Rough figures, taken from calculations and perturbed at random.

The approximate DFT-HSE06 functional places the E_bind (neutral pair from neutral constituents, energy released on pairing) for Zn on Ga's site next to interstitial H in zinc-blende GaP (F-43m) at 3.07 eV.
Within the approximate DFT-HSE06 approximation, the E_bind (neutral pair from neutral constituents, energy released on pairing) for the Sc-Ti pair (ScHf–TiHf) in HfZrO₄ (HZO) (Pc, chemically ordered alloy) takes the value about 0.0 eV.
Based on approximate DFT-HSE06, the E_bind (neutral pair from neutral constituents, energy released on pairing) for the Zr-H pair (Zr_Si–Hᵢ) in quartz (silicon dioxide) (P3₂21) is estimated at 0.30 eV.
Method: approximate DFT-HSE06; property: E_bind (neutral pair from neutral constituents, energy released on pairing); structure: the B-Si pair (BC–SiC) in cubic diamond (carbon); value: about 0.5 eV.
In this work, the E_bind (neutral pair from neutral constituents, energy released on pairing) for the Ca-Sn pair (CaHf–SnHf) in monoclinic hafnia (remark: the host may rearrange around Ca_Hf–Sn_Hf(0); the host may rearrange around Ca_Hf(0)) at the approximate DFT-HSE06 level is -0.16 eV.
What does approximate DFT-HSE06 give for the E_bind (neutral pair from neutral constituents, energy released on pairing) of the B-Si pair (B_Si–Siᵢ) in Si (silicon)? about 1.20 eV.
Going by approximate DFT-HSE06, the E_bind (neutral pair from neutral constituents, energy released on pairing) for the N-Y pair (NO–YHf) in ferroelectric orthorhombic hafnia should be about 1.3 eV.
For the E_bind (neutral pair from neutral constituents, energy released on pairing) for Be on Ga's site next to Li on Ga's site in wurtzite GaN (P63mc) (remark: the host may rearrange around Be_Ga–Li_Ga(0)), the approximate DFT-HSE06 value is 1.0 eV.
Question: For the Al-Ta pair (AlZr–TaHf) in HfZrO₄ (HZO) (Pc, chemically ordered alloy), what is the E_bind (neutral pair from neutral constituents, energy released on pairing) in approximate DFT-HSE06? Answer: about 3.15 eV.
For the E_bind (neutral pair from neutral constituents, energy released on pairing) of Ge on Si's site next to interstitial H in 4H-SiC (P63mc), approximate DFT-HSE06 yields -0.56 eV.
When the Al-Ga pair (AlZr–GaHf) in HfZrO₄ (HZO) (Pc, chemically ordered alloy) (remark: the host may rearrange around Al_Zr–Ga_Hf(0)) is treated with approximate DFT-HSE06, the E_bind (neutral pair from neutral constituents, energy released on pairing) is about 1.41 eV.
The approximate DFT-HSE06 functional places the E_bind (neutral pair from neutral constituents, energy released on pairing) for O on N's site next to interstitial H in Si2N2O (Cmc21) at about 4.25 eV.
When the F-Ti pair (FO–TiHf) in HfZrO₄ (HZO) (Pc, chemically ordered alloy) is treated with approximate DFT-HSE06, the E_bind (neutral pair from neutral constituents, energy released on pairing) is about 2.2 eV.
Density functional theory with approximate DFT-HSE06 puts the E_bind (neutral pair from neutral constituents, energy released on pairing) for the vacancy-H pair (Vac_Ga–Hᵢ) in GaN (gallium(III) nitride) at 4.5 eV.
When the In-H pair (In_Ga–Hᵢ) in monoclinic gallium(III) oxide is treated with approximate DFT-HSE06, the E_bind (neutral pair from neutral constituents, energy released on pairing) is -0.11 eV.
The approximate DFT-HSE06 prediction for the E_bind (neutral pair from neutral constituents, energy released on pairing) of the Sc-Sr pair (ScHf–SrHf) in HfZrO₄ (HZO) (Pc, chemically ordered alloy) is 1.1 eV.
